Estimated by a model fitted to DFT

We ran estimated r²SCAN+rVV10 on Pm-3n V$_{3}$Si(110) deposited on Cmcm CaAg(001) and found that its work of separation is 2.29 J/m².
When TiAl(101) on a MgTiO$_{3}$(10−14) (ilmenite structure) substrate is calculated with estimated r²SCAN+rVV10 (remark: this method failed a lab check: a work of adhesion's change between two substrates), the work of separation is 1.67 J/m².
When Ti(0001) on a NiSi(011) (MnP structure) substrate is calculated with estimated r²SCAN+rVV10 (remark: this method has passed no lab check, and failed one on pairs that react), the work of separation is 4.4 J/m².
We ran estimated r²SCAN+rVV10 on R-3 CrGeTe$_{3}$(0001) deposited on Fm-3m Rb$_{2}$SnCl$_{6}$(111) and found that its work of separation is 0.25 J/m².